Machine-learning estimates for materials that may not exist

Ga4GeO8(20-1) deposited on Ag2BaSnSe4(001) by ML-r2SCAN+rVV10 with HSE06 band edges => valence band lineup (Ga4GeO8 measured from Ag2BaSnSe4) -4.05 eV
Y3Be3BSbMo8 [P4/mmm] by ML-DFT (PBEsol) => incompressibility 142 GPa
phosphorus(V) nitride [C2/c] by ML-r2SCAN meta-GGA => static dielectric constant 8.5
elemental phosphorus [Cmce], dilute boron at a substitutional site (B_P) by ML-r2SCAN+rVV10 => solution energy relative to the elemental solute 0.88 eV